{"compound": "Ga₂ZnTe₃O", "space_group": "P1", "method": "ML-r2SCAN and r2SCAN+rVV10", "static dielectric constant ε0": 12.2}
{"compound": "BiPdRhZn", "space_group": "P2₁/m", "system": "(122̄) surface plane", "method": "ML-DFT (r2SCAN)", "surface energy γ [J m-2]": 0.86}
{"compound": "C₁₈Rb₁₆ClNO", "space_group": "P2₁", "method": "ML-r2SCAN+rVV10", "estimated energy gap [eV]": 2.16}
{"compound": "RuCaSrH₆", "space_group": "F4̄3m", "system": "strontium vacancy", "method": "ML-hybrid DFT (HSE06)", "remark": "further charges may be stable", "charge-state transition level (+/0) referenced to the VBM [eV]": 1.18}
{"compound": "amorphous gallium-germanium-arsenic-selenium (3 at.% Ga, 5 at.% Ge, 19 at.% As and 73 at.% Se)", "method": "an ML model of a learned potential", "density ρ [g/cm³]": 4.19}
{"compound": "BiSbTe₃", "space_group": "Pnma", "system": "(001) surface plane", "method": "ML-DFT (r2SCAN)", "IP [eV]": 5.27}
{"compound": "In (indium)", "space_group": "I4/mmm", "system": "Zn at infinite dilution", "method": "ML-DFT (r2SCAN)", "solution enthalpy referenced to the pure solute element [eV]": 0.41}
{"compound": "In₂Sr₅Se₈", "space_group": "P4̄", "method": "ML-DFT (r2SCAN)", "compression modulus [GPa]": 35.9}
{"compound": "Ni₃CuN₆", "space_group": "C2/m", "method": "ML-DFT (r2SCAN)", "estimated energy gap [eV]": 0.00}
{"compound": "interface of InₓAl₁₋ₓP (x = 0.5625) with AlₓGa₁₋ₓAs (x = 0.75), strained to GaAs (001)", "method": "ML-HSE06 + SOC", "remark": "this method failed a lab check", "hole barrier from In₀.₅₆₂₅Al₀.₄₃₇₅P into Al₀.₇₅Ga₀.₂₅As [eV]": -0.29}
{"compound": "Tb3GaO6", "space_group": "Cmc21", "method": "ML-r2SCAN0", "static dielectric constant ε0": 12.5}
{"compound": "U₂BaS₅", "space_group": "P2₁/c", "method": "ML-DFT (r2SCAN)", "elastic shear modulus [GPa]": 32.3}
{"compound": "Sn₄Fe₃Sc₃Mg₂Y₁₂", "space_group": "P1̄", "system": "single Fe ↔ Sc site swap, charge: 0", "method": "ML-DFT (r2SCAN)", "antisite pair formation energy (nearby sites) [eV]": 1.63}
{"compound": "Ag₃TiRb₂P₂Se₈", "space_group": "P2₁/c", "method": "ML-r2SCAN+rVV10", "effective hole mass [m_0]": 4.4}
{"compound": "rock salt-type ZrC (001) covered by Au (111)", "method": "ML-r2SCAN+rVV10", "remark": "this method failed a lab check", "work of interfacial separation per unit area [J m-2]": 2.03}
{"compound": "wurtzite-derived cadmium germanium nitride", "system": "antimony incorporated on the germanium sublattice", "method": "ML-r2SCAN with HSE06 band edges", "remark": "further charges may be stable", "charge-state transition level (+/0) referenced to the VBM [eV]": 2.21}